Values estimated by a neural network for possibly hypothetical materials.

We ran ML-DFT (r2SCAN) on the rhodium silver telluride Rh$_6$Ag$_5$Te [Immm, #71] and found that its minimum plasma energy ħω_p is 3.04 eV.

We ran ML-DFT (r2SCAN) on the strontium cobalt silicide SrCo$_2$Si$_2$ [I4/mmm, #139] and found that its minimum plasma energy ħω_p is 3.39 eV.

When intermetallic Hf$_3$Ir$_2$Cu$_2$ [Cmmm, #65] is calculated with ML-DFT (r2SCAN), the minimum plasma energy ħω_p is 2.78 eV.

When intermetallic Mg$_2$AuNi [Pmm2, #25] is calculated with ML-DFT (r2SCAN), the minimum plasma energy ħω_p is 5.46 eV.

We ran ML-DFT (r2SCAN) on intermetallic Ba$_2$Ni$_3$PdAl$_4$ [P$\bar{4}$m2, #115] and found that its minimum plasma energy ħω_p is 2.63 eV.

When Ga2IrPd [Cm] is calculated with ML-DFT (r2SCAN), the minimum plasma energy ħω_p is 3.72 eV.

We ran ML-DFT (r2SCAN) on intermetallic Y$_4$Cu$_2$Ni$_2$Pd$_9$ [P$\bar{4}$m2, #115] and found that its minimum plasma energy ħω_p is 2.74 eV.

We ran ML-DFT (r2SCAN) on Bi2PaO6 [P42/mmc] and found that its minimum plasma energy ħω_p is 1.03 eV.

We ran ML-DFT (r2SCAN) on intermetallic La$_2$Ni$_9$Zn [Cmmm, #65] and found that its minimum plasma energy ħω_p is 2.79 eV.

We ran ML-DFT (r2SCAN) on Ca2SrGe [Amm2] and found that its minimum plasma energy ħω_p is 0.89 eV.

We ran ML-DFT (r2SCAN) on intermetallic Ga$_{12}$Al$_6$Sn [R$\bar{3}$m, #166] and found that its minimum plasma energy ħω_p is 5.80 eV.

We ran ML-DFT (r2SCAN) on La$_6$Ga$_4$Ni$_6$Hg$_3$Ge$_3$As$_8$ [P4/mmm, #123] and found that its minimum plasma energy ħω_p is 1.27 eV.